Surrogate-model predictions

Calculations on Cs(110) grown on BiOF(001) with ML-estimated r2SCAN+rVV10 (remark: this method failed a lab check: work of separation) yield an ideal work of separation (W_sep) of 0.48 J m⁻².

With ML-estimated r2SCAN+rVV10, we obtain for Pm-3m HfIr3(111) on R-3m Ge4As2Te7(0001) (remark: this method failed a lab check: work of separation) an ideal work of separation (W_sep) of 1.9 J m⁻².

Calculations on FeRh(110) grown on hexagonal MoTe2(0001) with ML-estimated r2SCAN+rVV10 (remark: this method failed a lab check: work of separation) yield an ideal work of separation (W_sep) of 1.17 J m⁻².

With ML-estimated r2SCAN+rVV10, we obtain for the Mo(110)/AlN(11−20) (wurtzite structure) interface (remark: this method failed its lab check) a separation work of 2.53 J m⁻².

Calculations on the K(110)/VSi-terminated V3Si(001) (A15 structure) interface with ML-estimated r2SCAN+rVV10 (remark: this method has passed no lab check, and failed one on pairs that react) yield a separation work of 1.1 J m⁻².

Calculations on Cmc21 WP2(111) on Pm-3m TbZn(110) with ML-estimated r2SCAN+rVV10 yield an ideal work of separation (W_sep) of 3.13 J m⁻².

Calculations on TiSi2(021) [Cmcm] grown on RuAl(111) with ML-estimated r2SCAN+rVV10 yield an ideal work of separation (W_sep) of 5.01 J m⁻².

Calculations on In(001) grown on LaPb3(100) with ML-estimated r2SCAN+rVV10 yield an ideal work of separation (W_sep) of 1.3 J m⁻².

With ML-estimated r2SCAN+rVV10, we obtain for tetragonal YSi2(001) grown on tetragonal MoO2(001) an ideal work of separation (W_sep) of 1.49 J m⁻².

With ML-estimated r2SCAN+rVV10, we obtain for AgGaS2(101) grown on SrTiO3(110) an ideal work of separation (W_sep) of 0.79 J m⁻².

Calculations on ScNi2(110) grown on fcc Co(100) with ML-estimated r2SCAN+rVV10 yield an ideal work of separation (W_sep) of 4.05 J m⁻².

Calculations on ZrSi(010) grown on TiGa3(112) with ML-estimated r2SCAN+rVV10 yield an ideal work of separation (W_sep) of 2.93 J m⁻².

With ML-estimated r2SCAN+rVV10, we obtain for TaN(10-10) [P-62m] grown on Nb3Sn(110) an ideal work of separation (W_sep) of 4.78 J m⁻².

Calculations on AlN(10-10) grown on OsP2(001) with ML-estimated r2SCAN+rVV10 yield an ideal work of separation (W_sep) of 2.9 J m⁻².

With ML-estimated r2SCAN+rVV10, we obtain for Th(111) grown on Co2MnSi(111) an ideal work of separation (W_sep) of 3.98 J m⁻².

With ML-estimated r2SCAN+rVV10, we obtain for WSi2(101) grown on Zr2N2S(0001) (remark: this method failed a lab check: work of separation) an ideal work of separation (W_sep) of 2.13 J m⁻².

Calculations on Cu2MgSiS4(010) grown on CsAgO(110) with ML-estimated r2SCAN+rVV10 yield an ideal work of separation (W_sep) of 0.38 J m⁻².

With ML-estimated r2SCAN+rVV10, we obtain for C2/m Nb6C5(110) on Pnma Cr3C(010) an ideal work of separation (W_sep) of 5.93 J m⁻².

Calculations on Fm-3m Au(100) on P63/mmc AuSn(0001) with ML-estimated r2SCAN+rVV10 yield an ideal work of separation (W_sep) of 2 J m⁻².

With ML-estimated r2SCAN+rVV10, we obtain for Mo3B2(201) grown on KErS2(10-14) (remark: this method failed a lab check: work of separation) an ideal work of separation (W_sep) of 1.35 J m⁻².

With ML-estimated r2SCAN+rVV10, we obtain for I4/mmm VNi3(001) on Cmcm V2B3(010) an ideal work of separation (W_sep) of 5.12 J m⁻².

Calculations on InTe(100) grown on HfS2(0001) with ML-estimated r2SCAN+rVV10 (remark: this method failed a lab check: work of separation) yield an ideal work of separation (W_sep) of 0.33 J m⁻².

With ML-estimated r2SCAN+rVV10, we obtain for Ti(10-10) grown on NbO(100) an ideal work of separation (W_sep) of 4.4 J m⁻².

With ML-estimated r2SCAN+rVV10, we obtain for TaAs2(20-1) grown on Co2MnSi(111) an ideal work of separation (W_sep) of 3.08 J m⁻².